At the ML-r2SCAN+rVV10 level, SrZr2Cl6·5H2O (space group C2/c) shows a B0 of 24 GPa. At the ML-r2SCAN level, RhZr6Br12 (space group P-1) shows a B0 of 20 GPa. At the ML-r2SCAN level, Ta2Ir9Ag (space group I4/mmm) shows a B0 of 310 GPa. At the ML-r2SCAN level, TbCu4Ag (space group F-43m) shows a B0 of 121 GPa. According to ML-r2SCAN+rVV10, ScTa4Te6RhS6 (space group Cc) has a B0 of 34 GPa. At the ML-r2SCAN+rVV10 level, C11H10BF2IN2 (space group P-1) shows a B0 of 13 GPa. At the ML-r2SCAN level, Y3Au2Al9 (space group Immm) shows a B0 of 92 GPa. According to ML-r2SCAN+rVV10, CaAg2Se2 (space group P-3m1) has a B0 of 60 GPa. At the ML-r2SCAN level, Ni2VO4 (space group P4122) shows a B0 of 196 GPa. At the ML-r2SCAN+rVV10 level, TiNb2N2 (space group R-3m) shows a B0 of 275 GPa. At the ML-r2SCAN level, Y2Co2GeSnC (space group Cm) shows a B0 of 107 GPa. According to ML-r2SCAN, Zr20Mo4N23 (space group P4/mmm) has a B0 of 267 GPa. According to ML-r2SCAN, SmV3O9 (space group C2/c) has a B0 of 30 GPa. At the ML-r2SCAN+rVV10 level, strontium metaniobate (SrNb2O6) (space group C2/c) shows a B0 of 119 GPa. According to ML-r2SCAN, Y3Ni2B2N3 (space group I4/mmm) has a B0 of 192 GPa. At the ML-r2SCAN level, BaNb2O6 (space group Pbam) shows a B0 of 124 GPa.